Estimates, from a fitted model

# ML-estimated formation enthalpy [eV/atom]; ML-estimated Debye temperature [K]; ML-estimated bulk modulus [GPa]
Gd2SnO4F2, -3.4 373 132
TlGaO2, -1.6 242 67
Sr2SeF2, -3.5 320 59
Rb3Fe3MoRuO10, -1.8 299 57
Pd2C, 0.10 273 172
KH2BrO, -1.4 218 16.5
C10IN4, 0.50 214 12.3
K3WO4F, -2.5 247 32.1
AgCeF4, -3.4 284 80
HfAlZn2, -0.40 370 110
La4Ni2P2O13, -3.1 449 138
KHgCl3, -1.4 156 20.9
iodine trifluoride, -1.3 174 13.5
Ta0.03Nb0.97C0.969, -0.73 771 301
cubic Pt2Rh [Fd-3m], 0.02 306 276
Cs2NaAuBr6, -1.3 121 14.7
Zn2MnO4, -1.9 481 172
FeBr, -0.57 165 22.1
RuP2O7, -2.0 419 47.8
Cs2In6MoO13, -1.9 339 115
Li2Bi, -0.55 201 29.9
CBr, 0.10 168 12.1
OBr2, -0.01 137 11.0
Ni10Pt3Pb7, -0.08 218 124